{"compound": "Sr8Se5S2", "space_group": "I4/mmm", "system": "S migration by the vacancy mechanism, charge: -2, path: the easiest", "method": "ML-r2SCAN+rVV10 on a learned potential's paths", "migration barrier [eV]": 2.70}
{"compound": "ZnV₂O₆", "space_group": "C2/m, no. 12", "system": "diffusion of interstitial Zn, ion charge: 2, path: the easiest", "method": "ML-r2SCAN on a learned potential's paths", "migration barrier [eV]": 0.37}